Properties predicted by machine learning for materials that may not exist (not first-principles results):

Within ML-r²SCAN, K<sub>2</sub>Ga<sub>6</sub>FeBi<sub>3</sub>O<sub>16</sub> [Cmcm, orthorhombic] is found to have a highest zone-center longitudinal optical phonon frequency of 807 cm-1.
Within ML-r²SCAN, CaPtSi<sub>2</sub>O<sub>6</sub> [Cmcm, orthorhombic] is found to have a highest zone-center longitudinal optical phonon frequency of 1171 cm-1.
Within ML-r2SCAN+U, Li5HfMn4Se6O22 [P-1] is found to have a highest zone-center longitudinal optical phonon frequency of 887 cm-1.
Sn<sub>2</sub>OF<sub>2</sub> [P4<sub>2</sub>/nmc, tetragonal] was studied in ML-r²SCAN, where its highest zone-center longitudinal optical phonon frequency equals 574 cm-1.
Within ML-r2SCAN+rVV10, As2SSe2 [C2/m] is found to have a highest zone-center longitudinal optical phonon frequency of 352 cm-1.
Within ML-r2SCAN+rVV10, CuV<sub>2</sub>F<sub>12</sub> [P-1, triclinic] is found to have a highest zone-center longitudinal optical phonon frequency of 824 cm-1.
RbScMn3Cr3F24 [P-1] was studied in ML-r2SCAN+U, where its highest zone-center longitudinal optical phonon frequency equals 719 cm-1.
Within ML-r²SCAN, AgAl<sub>2</sub>Cr<sub>3</sub>Se<sub>8</sub> [R3m, rhombohedral] is found to have a highest zone-center longitudinal optical phonon frequency of 348 cm-1.
Within ML-r²SCAN, Rb<sub>4</sub>Y<sub>3</sub>BiSe<sub>8</sub> [R-3m, rhombohedral] is found to have a highest zone-center longitudinal optical phonon frequency of 212 cm-1.
Ag<sub>2</sub>CdSiTe<sub>2</sub>Se<sub>2</sub> [C2, monoclinic] was studied in ML-r²SCAN, where its highest zone-center longitudinal optical phonon frequency equals 410 cm-1.
Within ML-r²SCAN, K<sub>3</sub>TeI [R3, rhombohedral] is found to have a highest zone-center longitudinal optical phonon frequency of 150 cm-1.
Sr<sub>3</sub>Al<sub>2</sub>P<sub>4</sub> [Pnma, orthorhombic] was studied in ML-r2SCAN+rVV10, where its highest zone-center longitudinal optical phonon frequency equals 444 cm-1.
rubidium hexafluoroarsenate(V) (RbAsF<sub>6</sub>) [R-3, rhombohedral] was studied in ML-r²SCAN, where its highest zone-center longitudinal optical phonon frequency equals 740 cm-1.
Within ML-r²SCAN, SrMg(SO<sub>4</sub>)<sub>2</sub> [P-1, triclinic] is found to have a highest zone-center longitudinal optical phonon frequency of 1256 cm-1.
Within ML-r²SCAN, Ag<sub>3</sub>TeI [R3, rhombohedral] is found to have a highest zone-center longitudinal optical phonon frequency of 150 cm-1.
defect chalcopyrite manganese gallium sulfide was studied in ML-r²SCAN, where its highest zone-center longitudinal optical phonon frequency equals 379 cm-1.